Estimated by a model fitted to DFT

3C-SiC, interstitial Li atom next to B on the C sublattice; ML-predicted HSE06; stabilization energy of the pair in B_C(0) + Li_i(+1) → B_C–Li_i(+1) 0.48 eV
monoclinic HfO2, one F atom in place of a host O atom paired with Be at an interstitial site at nearest-neighbour distance; ML-HSE06; equilibrium binding energy at the host's own trapped hole's level -0.45 eV